However they are worded, all statements below give machine-learned estimates of the named method's results, not calculations or measurements. Some random noise has been added.

Note that the ML-predicted r2SCAN segregation energy (final minus initial energy as the dopant leaves the semiconductor interior for the best interface site) for Au at an interstitial site at the interface that Si(110) forms with NbGe2 (remark: an idealized interface) is -3.0 eV.
When the Co(0001)/rhombohedral oxyfluoride-type YOF(0001) boundary decorated with 12.1 N atoms per square nanometre (remark: not checked against measurements) is treated with ML-predicted r2SCAN, the relaxed work of separation (cost per unit area of detaching the film, with the impurity on the more favourable face) is 0.1 J/m2.
Note on an interstitial Hf atom trapped by a single Be3V defect in Si (remark: all defects neutral): stepwise interstitial binding energy with ML-predicted HSE06 is 2.9 eV.
ML-predicted HSE06 predicts the binding energy (neutral pair relative to its separate neutral parts, positive if bound) for the nearest-neighbour configuration of the Sn_Si substitutional defect and Fe substituting for Si in silicon to be 0.1 eV.
In this work, the neutral-pair binding energy for a complex of one Mo atom in an interstitial position and one Re atom in place of a host Ge atom at nearest-neighbour separation in Ge at the ML-predicted HSE06 level is 2.0 eV.
Evaluating the neutral-pair binding energy (positive when the pair is more stable than its separate neutral parts) for Mg occupying one Ga site paired with one Li atom in an interstitial position at nearest-neighbour distance in In0.5Ga0.5As, with In and Ga in alternate (001) planes (the real alloy is mostly random) with ML-predicted HSE06 gives 1.3 eV.
Q: What is the ML-predicted HSE06 pairwise binding energy for Sr on the Ti sublattice and the Ta interstitial in adjacent positions in the TiO2 (P42/mnm) lattice (remark: all defects neutral)? A: 5.4 eV.
Note on interstitial Pt in the first coordination shell of substitutional Be on the Ge site in SiGe (F-43m): binding energy (neutral pair relative to its separate neutral parts, positive if bound) with ML-predicted HSE06 is 1.9 eV.
With the ML-predicted r2SCAN functional, the work of adhesion (energy per area to part the interface into relaxed surfaces, leaving the impurity where the energy is lower) for TiN(001) on NbB(010) (CrB structure) with 4.8e14 atoms/cm² of O trapped beneath the film (remark: not checked against measurements) works out to 0.9 J/m².
Turning to one Au atom in an interstitial position at the LaGa2/Si(110) interface (remark: an idealized interface), the ML-predicted r2SCAN segregation energy amounts to about -3.0 eV.
Using ML-predicted HSE06, we find that the pair stabilization energy (energy saved by combining two neutral defects into a neutral complex) for zinc-blende GaAs in which the As vacancy has captured the Cl interstitial is about 4.8 eV.
The table lists the ML-predicted HSE06 neutral complex binding energy for substitutional B on the Si site paired with the C_Ge substitutional defect at nearest-neighbour distance in SiGe, ordered as zinc blende (the real alloy is random) as -0.8 eV.
For Na at an interstitial site bound to the vacancy-dopant cluster As4V in germanium, the ML-predicted HSE06 sequential binding energy (energy with which the preformed neutral cluster holds one further neutral interstitial) is 1.6 eV.
Evaluating the binding energy for the nearest-neighbour pair of Cl at an interstitial site and Re on the Si sublattice in Si (remark: all defects neutral) with ML-predicted HSE06 gives 1.8 eV.
In the case of a single Cu interstitial added to the S2V cluster in germanium, the neutral-interstitial binding energy from ML-predicted HSE06 is about 2.6 eV.
The ML-predicted r2SCAN value of the relaxed separation energy per unit area for an overlayer of W(110) on TiSi-ended Ti5Si3(10-11) (Mn5Si3 structure) with 3.3 atoms of S per square nanometre at the buried interface (remark: not checked against measurements) is 3.1 J/m2.
For an interstitial N atom where Zr5Ge3 (Mn5Si3 type) meets Si(110) (remark: an idealized interface), the segregation energy (negative when the best interface site is more stable than a site inside the semiconductor) expected from ML-predicted r2SCAN is -2.17 eV.
In the ML-predicted r2SCAN description of the Zr_i defect at the junction of Nb (bcc) and Ge(001) (remark: an idealized interface), the interfacial dopant segregation energy is about -3.0 eV.
